{"compound": "Pm-3m HoMg (100) covered by I4/mmm Ba3In2O6 (001), lattice match 3", "method": "ML-r2SCAN+rVV10", "remark": "this method failed a lab check", "work of separation [J/m²]": 2.68}
{"compound": "Na2NiTiO4", "space_group": "P2/c", "method": "ML-r2SCAN+U, with PBEsol+U's ε∞", "static dielectric constant": 18.2}
{"compound": "Fm-3m ZrN (100) covered by P-3m1 Ta2C (0001)", "method": "ML-r2SCAN+rVV10", "remark": "this method failed a lab check", "work of separation [J/m²]": 3.11}
{"compound": "β-Al0.25In0.5Ga1.25O3/β-Ga2O3 heterojunction, (010) orientation, at the in-plane lattice constant of β-Al1.25In0.5Ga0.25O3", "method": "an ML model of a dielectric-dependent hybrid+SOC", "remark": "this method failed a lab check", "electron barrier from the first layer into the second [eV]": 0.28}
{"compound": "Lu6Fe2Sn2PbO4(114) slab", "space_group": "I4/mmm", "method": "ML-r2SCAN meta-GGA", "surface energy [J/m2]": 1.10}
{"compound": "Sm3Zn2Ag3Mo12O38", "space_group": "C2/c", "method": "ML-HSE06 hybrid DFT", "electronic permittivity": 5.11}
{"compound": "AlRhO4(310) slab", "space_group": "I4_1md", "method": "ML-r2SCAN meta-GGA", "surface energy [J/m2]": 1.51}
{"compound": "La2GaH4Se2(023) slab", "space_group": "Pbcn", "system": "from the bulk band edges", "method": "ML-HSE06 hybrid DFT", "ionization potential [eV]": 4.73}